# Approximate values from a learned model for real and hypothetical materials

Within ML-r2SCAN meta-GGA, Y4PtAl3 (Pmm2) is found to have a G of 32.0 GPa. ScAs on O-terminated diamond(111) was studied in ML-r²SCAN with HSE06 band edges (remark: this method failed a lab check), where its Schottky barrier Φn equals 3.95 eV.